The (110) surface of Ba5Sn3H (I4/mcm) was studied in ML-r2SCAN meta-GGA, where its E_surf equals 0.52 J/m2.

an Al1 Na1 O8 Si3(310) slab (I4mm) was studied in ML-r2SCAN meta-GGA, where its E_surf equals 1.45 J/m2.

an ordered CdSe0.75S0.25(230) slab (Pmn2_1) was studied in ML-r2SCAN meta-GGA, where its E_surf equals 0.36 J/m2.

Within ML-r2SCAN meta-GGA, an Ac1 La17 O36 Sc6(001) slab (P1) is found to have an E_surf of 1.04 J/m2.